Source of all values: a machine-learned model estimating the named method's output, not calculations or measurements. Some random noise has been added.

According to ML-estimated HSE06, the pairwise binding energy for a single Pd interstitial paired with the C-on-Ge substitution at nearest-neighbour distance in Ge (remark: all defects neutral) equals 0.3 eV.
Result for the Au(001)/anti-CdI2-type Nb2C(01-12) boundary decorated with 3.5 atoms/nm² of B (remark: not checked against measurements), ML-estimated r2SCAN level, relaxed film-substrate work of separation: 2.83 J/m2.
Going by ML-estimated r2SCAN, the interfacial segregation energy for a single Ag interstitial at the buried interface of Sc5Pb3-covered Ge(001) (remark: an idealized interface) should be -1.9 eV.
Applied to the Ta-on-Zn substitution paired with the Ti interstitial at nearest-neighbour distance in ZnTe (F-43m), ML-estimated HSE06 gives the pair binding energy (neutral charge states, negative if unbound) as 1.75 eV.
In the ML-estimated r2SCAN+rVV10 description of B-ended VB2(0001) (aluminium diboride structure) coated with Mg(0001), with an amount of C equivalent to 0.42 ML at the boundary (remark: this method has passed no lab check, and failed one on pairs that react), the relaxed separation work is 2.22 J/m².
Result for the Cr(110)/VC(001) (rock salt structure) stack with 11.7 atoms of C per square nanometre between the layers (remark: not checked against measurements), ML-estimated r2SCAN level, relaxed work of separation: about 2.0 J/m².
Entry for the O_i defect bound to a cluster of three B substituted next to a vacancy in Si (remark: all defects neutral): ML-estimated HSE06 stepwise interstitial binding energy = 2.0 eV.
We consider the Ni(001)/TiN(001) (rock salt structure) stack with F at a dose of 8.7e14 cm^-2 between the layers (remark: not checked against measurements), for which the ML-estimated r2SCAN impurity-modified work of separation is about 0.66 J/m2.
Entry for an interface between AuAl2 (fluorite type) and Si(001) containing the Ga_Si substitutional defect (remark: an idealized interface): ML-estimated r2SCAN energy of segregation (dopant at the optimal interface site minus dopant in the semiconductor) = -0.5 eV.
